- triclinic C11 Li14 O3 V2 [P1, no. 1]: ML-r2SCAN+rVV10 predicted bandgap 0.18 eV
- monoclinic Al2 Ca2 N4 Sr1 [C2, no. 5]: ML-r²SCAN predicted bandgap 2.84 eV
- Ti4Si [I-4]: ML-r²SCAN predicted bandgap 0.00 eV
- CoPdPt2 [Pmmn]: ML-DFT-LDA predicted bandgap 0.00 eV
- monoclinic Cs4 In4 Mg2 O27 Si9 [C2/c, no. 15]: ML-r²SCAN predicted bandgap 2.73 eV
- tetragonal Mg1 Sc1 V4 [P4/mmm, no. 123]: ML-r²SCAN predicted bandgap 0.00 eV
- tetragonal B1 C1 Co1 Sc1 [P-4m2, no. 115]: ML-r2SCAN+rVV10 predicted bandgap 0.00 eV
- P8O17 [P21/m]: ML-r2SCAN+rVV10 predicted bandgap 4.99 eV